(100)-oriented CuScO$_{3}$ surface in No. 62 by ML-r²SCAN -> E$_{vac}$ − E$_{VBM}$ 6.54 eV
1L HfSe$_{2}$ in contact with Mo(110) by ML-r2SCAN+rVV10 with HSE06 band edges (remark: this method failed a lab check) -> n-type Schottky barrier height 0.22 eV